Rough figures, taken from calculations and perturbed at random

monoclinic hafnium oxide, fluorine atom occupying an oxygen lattice site paired with a lutetium atom occupying a hafnium lattice site (F(O)–Lu(Hf)); approximate HSE06; binding energy for EF at midgap (positive means attraction): 0.45 eV
monoclinic zirconia, chlorine atom occupying an oxygen lattice site paired with a germanium atom occupying a zirconium lattice site (Cl(O)–Ge(Zr)); approximate HSE06; trap level Et − Ev (+/-): 3.47 eV
monoclinic Ga2O3 (gallium oxide) (C2/m, #12), diffusion of gallium-site scandium via gallium vacancies, β-phase, q=-3; approximate HSE06 (remark: r2SCAN's barrier changed by -0.47 eV from the smaller supercell to the larger, so it may not be converged in the cell's size); ΔEm ([0 1 0] direction): 1.53 eV
monoclinic HfZrO4 (HZO) (Pc, #7), magnesium atom occupying a hafnium lattice site paired with an yttrium atom occupying a hafnium lattice site (Mg(Hf)–Y(Hf)), an ordered alloy; approximate HSE06 (remark: Mg_Hf–Y_Hf can rearrange into a lower defect; the host may rearrange around Mg_Hf(0)); binding energy for neutral defects (positive means attraction): 0.72 eV
theta-Al2O3 (C2/m), N on O's site next to a vacancy of O; approximate HSE06; binding energy for neutral defects (positive means attraction): 1.58 eV
4H-silicon carbide (P63mc, #186), aluminum atom occupying a silicon lattice site paired with a scandium atom occupying a silicon lattice site (Al(Si)–Sc(Si)); approximate HSE06; trap level Et − Ev (-/2-): 0.88 eV
Ge (germanium), nitrogen-vacancy complex (N(Ge)–V(Ge)); approximate HSE06; binding energy for neutral defects (positive means attraction): 1.78 eV
monoclinic InGaZnO4 (IGZO) (P2/m, #10), W(i) diffusion, ordered crystalline, q=+4; approximate r2SCAN (remark: In r2SCAN a form with the displaced host atom further from the guest, or the host further rearranged, lies up to 0.8 eV below the lowest compact form); ΔEm ([0 1 0] direction): 0.8 eV
Si (silicon), fluorine interstitial paired with a fluorine interstitial (F(i)–F(i)); approximate HSE06; trap depth Ec − Et (2+/0): 1.08 eV
rutile SnO2 (P42/mnm), Al on Sn's site next to Ga on Sn's site; approximate HSE06 (remark: the host may rearrange around Al_Sn–Ga_Sn(+1); a lower state of Al_Sn–Ga_Sn(+1) may be missing); trap level Et − Ev (+/-): 0.99 eV